{"formula": "bismuth cobaltite (BiCoO₃)", "sg": "R3̄c", "xc": "ML-r²SCAN+U", "effective electron mass in the c direction [mₑ]": 1.34}
{"formula": "Sr2HfTl", "sg": "R3m", "xc": "ML-r²SCAN+rVV10", "intensity reflection coefficient at 633 nm [%]": 52.7}